# Neural-network predictions for real and hypothetical materials (not simulated directly)

ML-r2SCAN+rVV10 with HSE06 band edges run on I41md TaAs(001) on Ama2 Sr2GeSe4(010) (remark: this method failed a lab check) finished: p-type Schottky barrier = 2.18 eV
ML-DFT (r2SCAN) run on Pt₄Sc₃ in R-3 finished: elastic stiffness constant C11 = 199 GPa
ML-DFT (r2SCAN) run on Y2Mg17 in R-3m finished: rms electron group velocity at EF = 5.21 ×10⁵ m/s
ML-DFT (r2SCAN) run on Ca₃Pt₃Pd₂ in Immm finished: SOC-corrected cohesive energy = 4.54 eV per atom
ML-DFT (r2SCAN) run on AsErFe₂O₆ in Pmc2₁ (remark: 4f moments left out) finished: total magnetic moment per atom = 0.000 μ_B/atom
ML-r2SCAN+rVV10 run on Ti₅Si₃(10−10) covered by Zn(0001) finished: metal–substrate distance = 1.86 angstrom
ML-DFT (r2SCAN) run on Sn₃MgO₆ in P2₁ finished: hole polaron binding energy = 198 meV
ML-DFT (r2SCAN) run on Ag₅Mg₂La₄ in P2/m finished: ρλ product along the least favorable axis = 24.6 ×10⁻¹⁶ Ω m²